Estimated by a model fitted to DFT

ML-estimated HSE06 gives an interstitial N atom adjacent to Y substituting for Hf in HfO2 in Pca2_1 an E_bind for Y_Hf^0 + N_i^3+ ⇌ (Y_Hf-N_i)^3+ (positive = bound) of 0.88 eV.